Estimated by a model fitted to DFT

CaF2 (space group Fm-3m), Mg on Ca's site next to P on Ca's site by ML-estimated HSE06 (remark: shallow levels aren't counted) => transition level (+3/+1) above Ev 3.37 eV